crystal & theory & remark & energy of formation from the elements [eV/atom] \\
\hline
amorphous 63BaO–37TiO$_2$ (mol%) & ML-r²SCAN+rVV10 & a learned potential made the glass & -3.27 \\
amorphous AlO$_{0.051}$N$_{0.966}$ & ML-r²SCAN+rVV10 & a learned potential made the glass & -1.43 \\
amorphous Al40Si30N12H18 at 2.119 g/cm³ & ML-r²SCAN+rVV10 & a learned potential made the glass & -0.25 \\
amorphous Ta67Al21Ge12 oxide & ML-r²SCAN+rVV10 & a learned potential made the glass & -2.91 \\
amorphous 45.1SnO$_2$–45.1ZnO–9.9Ga$_2$O$_3$ (mol%) & ML-r²SCAN+rVV10 & a learned potential made the glass & -1.74 \\
amorphous Mo$_{70}$Ti$_{19}$Pb$_{11}$ & ML-DFT (r2SCAN) & a learned potential made the glass & 0.27 \\
amorphous Co$_{51}$B$_{28}$Fe$_{18}$Ta$_3$ & ML-DFT (r2SCAN) & a learned potential made the glass & -0.04 \\
amorphous Si80H20 at 2.140 g/cm³ & ML-r²SCAN+rVV10 & a learned potential made the glass & 0.24 \\
amorphous Hf68Y25Ti7 oxide & ML-r²SCAN+rVV10 & a learned potential made the glass & -3.76 \\
amorphous Te$_{62}$N$_{17}$H$_{21}$ (mass density 3.217 g cm⁻³) & ML-r²SCAN+rVV10 & a learned potential made the glass & 0.30 \\
amorphous Ge$_{38}$Se$_{44}$As$_{18}$ & ML-r²SCAN+rVV10 & a learned potential made the glass & -0.10 \\
amorphous Si76La24 oxynitride with 73% N & ML-r²SCAN+rVV10 & a learned potential made the glass & -1.77 \\
amorphous Zn71Sn23In6 oxide & ML-r²SCAN+rVV10 & a learned potential made the glass & -1.63 \\
amorphous Sb$_7$As$_4$Ge$_5$Te$_{84}$ & ML-r²SCAN+rVV10 & a learned potential made the glass & 0.10 \\
amorphous H40Si25Zr16O19 at 1.978 g/cm³ & ML-r²SCAN+rVV10 & a learned potential made the glass & -1.00 \\
amorphous Fe$_{81}$Hf$_{19}$ (mass density 3.235 g cm⁻³) & ML-r²SCAN+rVV10 & a learned potential made the glass & 0.31 \\
amorphous 24.8Al$_2$O$_3$–37.2SiO$_2$–13.1K$_2$O–24.8ZnO (mol%) & ML-r²SCAN+rVV10 & a learned potential made the glass & -2.77 \\
amorphous Si$_{0.51}$Al$_{0.49}$O$_{1.32}$N$_{0.29}$ & ML-r²SCAN+rVV10 & a learned potential made the glass & -2.68 \\
amorphous Ni$_{70}$Fe$_{24}$B$_6$ & ML-DFT (r2SCAN) & a learned potential made the glass & 0.04 \\
amorphous Mg$_{44}$Ba$_{18}$Sb$_8$S$_{30}$ & ML-r²SCAN+rVV10 & a learned potential made the glass & -1.21 \\
amorphous Al$_{53}$N$_{34}$Zn$_{13}$ & ML-DFT (r2SCAN) & a learned potential made the glass & -1.02 \\
amorphous Fe$_{49}$Mo$_{31}$Si$_9$B$_{11}$ & ML-DFT (r2SCAN) & a learned potential made the glass & 0.08 \\
amorphous Ti$_{60}$B$_{30}$Au$_{10}$ & ML-DFT (r2SCAN) & a learned potential made the glass & -0.36 \\
amorphous Fe$_{43}$Co$_{43}$B$_{14}$ & ML-DFT (r2SCAN) & a learned potential made the glass & 0.03 \\
amorphous Al$_{0.51}$Si$_{0.44}$Ca$_{0.05}$O$_{0.678}$N$_{0.678}$ & ML-r²SCAN+rVV10 & a learned potential made the glass & -2.12 \\
amorphous Mo$_{74}$Al$_{18}$N$_8$ & ML-DFT (r2SCAN) & a learned potential made the glass & 0.07 \\
amorphous 86.9In$_2$O$_3$–13.1SiO$_2$ (mol%) & ML-r²SCAN+rVV10 & a learned potential made the glass & -1.88 \\
amorphous 68.4SiO$_2$–21.7La$_2$O$_3$–9.9Al$_2$O$_3$ (mol%) & ML-r²SCAN+rVV10 & a learned potential made the glass & -3.31 \\
amorphous Ga36In30Zr22Sn12 oxide & ML-r²SCAN+rVV10 & a learned potential made the glass & -2.29 \\
amorphous 62.2Al$_2$O$_3$–31.9TiO$_2$–5.9Nb$_2$O$_5$ (mol%) & ML-r²SCAN+rVV10 & a learned potential made the glass & -3.22 \\
amorphous Ge$_{55}$Sb$_{12}$S$_{33}$ & ML-r²SCAN+rVV10 & a learned potential made the glass & -0.03 \\
amorphous 24.7In$_2$O$_3$–40.3ZnO–29.9GeO$_2$–5.2Ga$_2$O$_3$ (mol%) & ML-r²SCAN+rVV10 & a learned potential made the glass & -1.74 \\